Neural-network predictions:

| crystal | method | remark | formation energy [eV/atom] |
|---|---|---|---|
| amorphous Ta55Al39Hf6 oxide | ML-r2SCAN+rVV10 | a learned potential made the glass | -3.1 |
| Te–O–N glass (38.5 at.% Te, 30.8 at.% O and 30.8 at.% N) | ML-r2SCAN+rVV10 | a learned potential made the glass | -0.5 |
| AlGeSe glass (atomic ratio Al:Ge:Se = 26:34:40) | ML-r2SCAN+rVV10 | a learned potential made the glass | -0.5 |
| CoWFeNb glass (atomic ratio Co:W:Fe:Nb = 79:8:7:6) | ML-DFT-r2SCAN | a learned potential made the glass | 0.1 |
| amorphous Si33Au51W16 at 2.972 g/cm³ | ML-r2SCAN+rVV10 | a learned potential made the glass | 0.2 |
| WTeSe glass (atomic ratio W:Te:Se = 26:63:11) | ML-r2SCAN+rVV10 | a learned potential made the glass | -0.1 |
| In₂₆.₃Zn₈.₁Sn₆.₁O₅₉.₆ glass | ML-r2SCAN+rVV10 | a learned potential made the glass | -1.7 |
| FeTaB glass (atomic ratio Fe:Ta:B = 58:8:34) | ML-DFT-r2SCAN | a learned potential made the glass | -0.1 |
| amorphous Si47Mg28Al25 oxide | ML-r2SCAN+rVV10 | a learned potential made the glass | -3.0 |
| SiN₁.₅ glass (mass density 2.738 g cm⁻³) | ML-r2SCAN+rVV10 | a learned potential made the glass | -1.0 |
| amorphous Si51C25B14N10 at 2.721 g/cm³ | ML-r2SCAN+rVV10 | a learned potential made the glass | 0.0 |
| Si–La–O–N glass (31.1 at.% Si, 8.8 at.% La, 30.1 at.% O and 30.1 at.% N) | ML-r2SCAN+rVV10 | a learned potential made the glass | -2.2 |